Learned estimates of DFT results for known or invented materials (not simulated directly).

ML-DFT-r2SCAN run on Al₃PaO₇ (Pnma), temperature: 300 finished: average lattice thermal conductivity κL at 300 K without isotope scattering (Boltzmann transport equation, r2SCAN) = 8 W/mK
ML-DFT-r2SCAN run on SrRh₂Zn₃ (Cmcm) finished: bulk modulus K = 91 GPa
ML-HSE06 + spin-orbit coupling run on Al₀.₁₂₅In₀.₈₇₅P/Ga₀.₈₇₅In₀.₁₂₅As heterostructure, (001) orientation, at the in-plane lattice constant of GaAs (remark: this method failed a lab check) finished: Ec(In₀.₁₂₅Ga₀.₈₇₅As) - Ec(In₀.₈₇₅Al₀.₁₂₅P) = -0.2 eV
ML-DFT-r2SCAN run on LaInS3 (Pnma) finished: shear modulus G = 36 GPa